However they are worded, all statements below give machine-learned estimates of the named method's results, not calculations or measurements. Some random noise has been added.

Going by ML-r2SCAN, the best-site segregation energy (interface minus semiconductor interior) for Sn on a host lattice site at the Si(111) face beneath a layer of WGe2 (remark: an idealized interface) should be -0.6 eV.
In the ML-r2SCAN description of an extra Nb atom between lattice sites at the ZrMo2/Si(001) interface (remark: an idealized interface), the segregation energy is about -2.5 eV.
The ML-r2SCAN best-site segregation energy for the a-Hf0.5Zr0.5O1.45N0.36/Si(001) heterointerface hosting a single As atom replacing Si (remark: an idealized interface; a learned potential made the glass) is about -0.5 eV.
ML-r2SCAN predicts the segregation energy (negative when the best interface site is more stable than a site inside the semiconductor) for one Be atom in place of a host Ge atom at the interface of Ge(001) with an overlayer of Pd (remark: an idealized interface) to be -0.9 eV.
Estimated bulk-to-interface transfer energy (dopant energy at the best interface site minus that in the semiconductor) for a single Zn interstitial at the buried interface of CaSi-covered Ge(001) (remark: an idealized interface) (ML-r2SCAN): -2.5 eV.
Going by ML-r2SCAN, the best-site segregation energy for one S atom in place of a host Si atom in the interfacial region of a-Al0.6Si0.4O1.7/Si(001) (remark: an idealized interface; a learned potential made the glass) should be -1.7 eV.
Property: interface segregation energy (referenced to the dopant inside the semiconductor, negative if the best interface site attracts it); system: a single Co interstitial at the junction of Au2Ga and Si(001) (remark: an idealized interface); ML-r2SCAN value: about -1.11 eV.
For the interface segregation energy for the F_i defect placed at the NbB-on-Ge(111) interface (remark: an idealized interface), the ML-r2SCAN value is -1.73 eV.
Within ML-r2SCAN, the dopant segregation energy for S occupying one Si site sitting between the a-Y0.8Sr0.2O1.4 film and the Si(001) surface (remark: an idealized interface; a learned potential made the glass) comes to about -0.97 eV.
For the interfacial segregation energy for the RhSi/SiGe(110) heterointerface hosting S on the Si sublattice (remark: an idealized interface), the ML-r2SCAN value is -2.0 eV.
If ML-r2SCAN is used for an interface between ZrSi and Si(110) containing S substituting for Si (remark: an idealized interface), the resulting interface segregation energy (lowest-energy interface site minus semiconductor bulk site) is -2.8 eV.
